Machine-learning estimates, not calculations

When Mg_{Hf}–H_{i} in ordered Hf0.5Zr0.5O2 (No. 7) (atomically ordered alloy) is calculated with surrogate HSE06, the binding energy of the complex ((Mg_{Hf}–H_{i})^+1 from Mg_{Hf}^0 + H_{i}^+1, positive if bound) is 0.65 eV.
We ran ML-estimated HSE06 on Na_{Ga}–Sc_{Ga} in wurtzite gallium nitride (No. 186) and found that its binding energy of the complex (neutral pair from neutral constituents, positive if bound) is 0.09 eV.
When P on As's site next to Si on Ga's site in zinc-blende GaAs (F-43m) is calculated with estimated HSE06, the binding energy of the complex (Fermi level at the valence band maximum, positive if bound) is -0.04 eV.
When the titanium–vacancy pair moving on the zirconium sublattice in tetragonal zirconia (4- charge state) is calculated with surrogate r2SCAN, the migration barrier is 2.92 eV.